Estimates for ideal, clean interfaces

{"formula": "tetragonal CdSnP2(110)/cubic Mg2Sn(110)", "xc": "ML-estimated r2SCAN+rVV10", "interfacial work of separation [J m-2]": 1.13}
{"formula": "tetragonal MoSi2(001)/rock-salt InTe(100)", "xc": "ML-estimated r2SCAN+rVV10", "interfacial work of separation [J m-2]": 1.37}
{"formula": "Cmcm HfSi2(001) on Fd-3m HfMo2(100)", "xc": "ML-estimated r2SCAN+rVV10", "interfacial work of separation [J m-2]": 4.01}
{"formula": "P63/mmc GaSe(0001) on Pmn21 Cu2CdSiS4(010)", "xc": "ML-estimated r2SCAN+rVV10", "interfacial work of separation [J m-2]": 0.28}
{"formula": "cubic Cu3Au(100)/bcc Cs(100)", "xc": "ML-estimated r2SCAN+rVV10", "interfacial work of separation [J m-2]": 1.13}
{"formula": "MoSi2-type OsAl2(001)/tetragonal TlInTe2(211)", "xc": "ML-estimated r2SCAN+rVV10", "interfacial work of separation [J m-2]": 1.07}
{"formula": "bcc Ta(100)/chalcopyrite-type CuPN2(101)", "xc": "ML-estimated r2SCAN+rVV10", "remark": "this method failed a lab check: work of separation", "interfacial work of separation [J m-2]": 3.95}
{"formula": "hexagonal Zr5Al3C(10-11)/tetragonal LaOF(100)", "xc": "ML-estimated r2SCAN+rVV10", "remark": "this method failed a lab check: work of separation", "interfacial work of separation [J m-2]": 1.32}
{"formula": "B27-TiB(101)/cubic PbS(100)", "xc": "ML-estimated r2SCAN+rVV10", "remark": "this method failed a lab check: work of separation", "interfacial work of separation [J m-2]": 3.24}
{"formula": "antifluorite Rh2P(111)/β-BaCu4S3(010)", "xc": "ML-estimated r2SCAN+rVV10", "remark": "this method failed a lab check: work of separation", "interfacial work of separation [J m-2]": 1.04}
{"formula": "hexagonal WB2(10-12)/orthorhombic OsP2(001)", "xc": "ML-estimated r2SCAN+rVV10", "remark": "this method failed a lab check: work of separation", "interfacial work of separation [J m-2]": 3.22}
{"formula": "F-43m SiGe(110) on R3c BiAlO3(11-20)", "xc": "ML-estimated r2SCAN+rVV10", "interfacial work of separation [J m-2]": 2.35}
{"formula": "CsCl-type SmRh(110)/tetragonal CuGaSe2(101)", "xc": "ML-estimated r2SCAN+rVV10", "remark": "this method failed a lab check: work of separation", "interfacial work of separation [J m-2]": 1.91}
{"formula": "hexagonal Tm(0001)/marcasite-type OsSb2(010)", "xc": "ML-estimated r2SCAN+rVV10", "remark": "this method failed a lab check: work of separation", "interfacial work of separation [J m-2]": 2.95}
{"formula": "cubic ZrO2(111)/trigonal MgO2H2(0001)", "xc": "ML-estimated r2SCAN+rVV10", "interfacial work of separation [J m-2]": 0.49}
{"formula": "P63/mmc Co(10-11) on C2/m CoGe(001)", "xc": "ML-estimated r2SCAN+rVV10", "interfacial work of separation [J m-2]": 3.4}
{"formula": "NiAl(110)/ilmenite-structured MgTiO3(10−14)", "xc": "ML-estimated r2SCAN+rVV10", "remark": "this method failed a lab check: a work of adhesion's change between two substrates", "interfacial work of separation [J m-2]": 1.19}
{"formula": "cubic Ni3Ge(111)/hexagonal Ho(0001)", "xc": "ML-estimated r2SCAN+rVV10", "interfacial work of separation [J m-2]": 3.5}
{"formula": "tetragonal TeO2(100)/orthorhombic Si2N2O(110)", "xc": "ML-estimated r2SCAN+rVV10", "interfacial work of separation [J m-2]": 1.26}
{"formula": "fcc Cu(111)/rhombohedral RbLaS2(0001)", "xc": "ML-estimated r2SCAN+rVV10", "remark": "this method failed a lab check: work of separation", "interfacial work of separation [J m-2]": 0.34}
{"formula": "bcc Nb(110)/orthorhombic Ca2Ge(001)", "xc": "ML-estimated r2SCAN+rVV10", "remark": "this method failed a lab check: work of separation", "interfacial work of separation [J m-2]": 1.84}
{"formula": "cubic HfC(100)/Pu2C3-type Y2C3(110)", "xc": "ML-estimated r2SCAN+rVV10", "interfacial work of separation [J m-2]": 2.13}
{"formula": "L12 ScRh3(110)/monoclinic Nb2Se3(10-1)", "xc": "ML-estimated r2SCAN+rVV10", "interfacial work of separation [J m-2]": 1.97}
{"formula": "perovskite SrBiO3(10-1)/orthorhombic LaYO3(100)", "xc": "ML-estimated r2SCAN+rVV10", "interfacial work of separation [J m-2]": 2.03}